Estimated by a model fitted to DFT

- HfO2 in Pca21, K_i defect directly beside one F atom in an interstitial position: estimated HSE06 charge-conserving binding energy for F_i(-1) + K_i(+1) → F_i–K_i(0) 0.57 eV